These calculated values have been blurred a little, so none is exact.

Approximate HSE06 partition energy (inside Al0.25Ga0.75N less inside GaN) for S in place of N at the interface of Al0.25Ga0.75N on GaN(0001) (2.85×10¹⁴ per cm²): about 0.0 eV.
The shift of the band offsets (GaAs less Ge) for Si in place of Ge at the interface of GaAs on Ge(110) (1.46×10¹⁴ per cm²), according to approximate HSE06, is about -0.03 eV.
For Ge0.875Si0.125/Ge, (001) orientation, at the in-plane lattice constant of Ge, the hole barrier from the first layer into the second at the approximate HSE06 + SOC level of theory is about 0.00 eV.
[approximate HSE06] The binding energy (positive if they attract) (between neutral defects) for La at the Zr position complexed with Y at the Zr position in monoclinic zirconium dioxide (P2_1/c) is about 1.0 eV.
Approximate r2SCAN migration barrier (in all three dimensions) for Ta migration by the interstitial mechanism in SrTiO3 (I4/mcm, tetragonal, charge +5): 3.7 eV.
For the migration barrier (in all three dimensions) of Ti_{i} migration in 3C-silicon carbide (charge state +4), approximate HSE06 yields about 3.95 eV.
Turning to InAs0.25P0.75/InAs0.6875P0.3125 on InP(001), the approximate HSE06 + SOC hole barrier from the first layer into the second amounts to -0.14 eV.
Within approximate r2SCAN, the segregation energy per defect for the H-decorated Co Σ9(114) grain boundary (GB variant 2, interstitial site 1) comes to -0.24 eV.
As for S in place of As or P at the interface of In0.5Ga0.5As on InP(001) (0.72×10¹⁴ per cm²), the segregation energy (from the interior of InP) with approximate r2SCAN comes out at -0.05 eV.
With exchange and correlation described by approximate r2SCAN, the segregation energy at the deepest site for tantalum in copper at 500 K is about -0.6 eV.
Approximate LDA (Quantum ESPRESSO, on a learned potential's structure) | a Σ11(113) grain boundary in Ir with H in hole 1 and H in hole 2 and O for its roomy atom and Si for its tight atom, in a 2-fold cell | segregation energy per defect | -0.82 eV
We report the approximate HSE06 metastable transition level above valence band (-1/-2) for Ga at the Mg position complexed with Ga at the Mg position in magnesia (MgO) as about 6.0 eV.
Property: electron barrier from the first layer into the second; system: Mg0.5Hg0.5S/Zn0.75Cd0.25S0.8125Te0.1875, (110) orientation, at the in-plane lattice constant of GaAs; approximate HSE06 + SOC value: about 0.4 eV.
The approximate HSE06 binding energy (positive if they attract) (O_N(-1) + S_N(+1) → O_N–S_N(0)) for O on N's site next to S on N's site in BN (F-43m) is 1.90 eV.
The approximate r2SCAN functional places the transition level above valence band (+1/-1) for Cl at the O position complexed with Y at the Al position in sapphire (aluminum oxide) (remark: the host may rearrange around Cl_O–Y_Al(-1)) at 6.96 eV.
The binding energy (positive if they attract) (between neutral defects) for Si at the Ga position complexed with a H interstitial defect in monoclinic gallium(III) oxide, according to approximate HSE06, is about 0.3 eV.
Going by approximate r2SCAN+rVV10 with HSE06 band edges, the electron barrier for a TiAl3(112)/Ga2S3(010) Schottky contact (remark: this method failed a lab check: a barrier's change between two metals on one substrate) should be about 1.91 eV.
